Estimates for ideal, clean interfaces

compound & method & remark & work of separation W_sep [J m⁻²] \\
\hline
Pm-3m RuAl(100) on Ibam SiSe2(010) & ML-estimated r2SCAN+rVV10 & this method failed a lab check: work of separation & 3.67 \\
Au(100) deposited on YF3(010) & ML-estimated r2SCAN+rVV10 & this method failed a lab check: work of separation & 0.38 \\
FeCo(110) deposited on Ti3AlN(110) & ML-estimated r2SCAN+rVV10 & - & 4.69 \\
BAs(110) deposited on BeO(11-20) & ML-estimated r2SCAN+rVV10 & - & 0.32 \\